Surrogate-model predictions

1. monoclinic ZrO2, nearest-neighbour pair of In substituting for Zr and the Al_Zr substitutional defect: estimated HSE06 neutral-state association energy 1.53 eV